Properties predicted by machine learning for possibly hypothetical materials:

Task: estimate the ML-r²SCAN result for HfZr2Ge6N12 (space group P3) (at 300 K).
Answer: k_L (no isotope scattering) 10.8 W m⁻¹ K⁻¹

Task: estimate the ML-r²SCAN result for TlBa2LaF8 (space group I4/mmm).
Answer: direction-averaged phonon thermal conductivity of the isotopically pure crystal at 300 K from the Boltzmann transport equation with r2SCAN 1.93 W m⁻¹ K⁻¹

Task: estimate the ML-r²SCAN result for CaPtF6 (space group R-3) (temperature: 300).
Answer: direction-averaged phonon thermal conductivity of the isotopically pure crystal at 300 K from the Boltzmann transport equation with r2SCAN 1.72 W m⁻¹ K⁻¹

Task: estimate the ML-r²SCAN result for Zn2As2O7 (space group P2_1/c).
Answer: direction-averaged phonon thermal conductivity of the isotopically pure crystal at 300 K from the Boltzmann transport equation with r2SCAN 2.02 W m⁻¹ K⁻¹

Q: What does ML-r²SCAN give for HgZn3Te4 (space group P-43m) (at 300 K)?
A: The k_L (no isotope scattering) is 3.18 W m⁻¹ K⁻¹.

Task: estimate the ML-r²SCAN+rVV10 result for Cd4BeIn2Te8 (space group I-4m2) (temperature: 300).
Answer: direction-averaged phonon thermal conductivity of the isotopically pure crystal at 300 K from the Boltzmann transport equation with r2SCAN 2.69 W m⁻¹ K⁻¹

Task: estimate the ML-r²SCAN+U+rVV10 result for AgCo5O8 (space group I-4m2) (at 300 K).
Answer: k_L (no isotope scattering) 13.1 W m⁻¹ K⁻¹

Task: estimate the ML-r²SCAN result for C12H8Cl2N2O4S (space group P-1).
Answer: direction-averaged phonon thermal conductivity of the isotopically pure crystal at 300 K from the Boltzmann transport equation with r2SCAN 1.44 W m⁻¹ K⁻¹